All values below are estimates from a machine-learned model of what the named method would give, not calculations or measurements. Some random noise has been added.

ML-HSE06 | the Nb interstitial captured by the Ge vacancy in SiGe, ordered as zinc blende (the real alloy is random) (remark: all defects neutral) | defect-defect binding energy | 2.45 eV
For the capture energy (drop in energy on adding one neutral interstitial to the neutral cluster) of one Cr atom in an interstitial position added to a vacancy whose nearest neighbours include two Al in silicon, ML-HSE06 yields 2.31 eV.
Property: pairwise binding energy; system: the Nb interstitial next to a single Hf interstitial in SiGe (remark: all defects neutral); ML-HSE06 value: about 1.3 eV.
The value we adopt for the ML-HSE06 binding energy (neutral pair relative to its separate neutral parts, positive if bound) of a complex of Zn on the Si sublattice and the Sr-on-Si substitution at nearest-neighbour separation in silicon is about 2.0 eV.
At the ML-HSE06 level, the total binding energy (fully separated minus clustered, neutral charge states throughout) for the AlSbV complex in silicon is 3.4 eV.
In the case of Li occupying one Ge site next to Re substituting for Ge in Ge (Fd-3m), the binding energy (neutral pair relative to its separate neutral parts, positive if bound) from ML-HSE06 is about 1.6 eV.
